Estimates for ideal, clean interfaces

a Ta (100)/PtO2 (100) stack was studied in ML-r2SCAN+rVV10 (remark: this method failed a lab check: work of separation), where its interface separation energy equals 5.34 J m-2.
Within ML-r2SCAN+rVV10, a V3Ge (110)/FePd (101) stack is found to have an interface separation energy of 3.98 J m-2.
Within ML-r2SCAN+rVV10, a Hf3AlN (010)/SrCaGe (100) stack (remark: this method failed a lab check: work of separation) is found to have an interface separation energy of 1.64 J m-2.
Within ML-r2SCAN+rVV10, a Cu3Al (001)/ScAl3 (100) stack is found to have an interface separation energy of 2.77 J m-2.
a HfSiS (001)/RuIn3 (101) stack was studied in ML-r2SCAN+rVV10 (remark: this method failed a lab check: work of separation), where its interface separation energy equals 0.83 J m-2.
Within ML-r2SCAN+rVV10, Nb(110) on CaO(001) (rock salt structure) (remark: this method failed a lab check: a work of adhesion's change between two substrates) is found to have a work of interfacial separation per unit area of 1.13 J m-2.
Pt3Sn (111)/RuB2 (210) was studied in ML-r2SCAN+rVV10 (remark: this method has passed no lab check, and failed one on pairs that react), where its work of interfacial separation per unit area equals 3.25 J m-2.
Within ML-r2SCAN+rVV10, P63/mmc BaAgP(10-10) on P-3m1 ZrS2(0001) is found to have an interface separation energy of 0.55 J m-2.
a BaPd (010)/GaO2H (100) stack was studied in ML-r2SCAN+rVV10 (remark: this method failed a lab check: work of separation), where its interface separation energy equals 0.84 J m-2.
Within ML-r2SCAN+rVV10, CoAl (110)/W2C (111) (remark: this method has passed no lab check, and failed one on pairs that react) is found to have a work of interfacial separation per unit area of 3.53 J m-2.
Within ML-r2SCAN+rVV10, a ScGe (010)/NbP (001) stack is found to have an interface separation energy of 2.94 J m-2.
Within ML-r2SCAN+rVV10, an Y3Ge5 (001)/Cu2HgSiTe4 (001) stack (remark: this method failed a lab check: work of separation) is found to have an interface separation energy of 0.86 J m-2.
Within ML-r2SCAN+rVV10, a Bi (0001)/TaB (010) stack is found to have an interface separation energy of 1.88 J m-2.
Within ML-r2SCAN+rVV10, a LaPb3 (100)/FeSi (100) stack (remark: this method failed a lab check: work of separation) is found to have an interface separation energy of 2.3 J m-2.
a SrCO3 (001)/Ca2GeO4 (010) stack was studied in ML-r2SCAN+rVV10, where its interface separation energy equals 1.28 J m-2.
an YSb (100)/α-W (110) stack was studied in ML-r2SCAN+rVV10, where its interface separation energy equals 2.48 J m-2.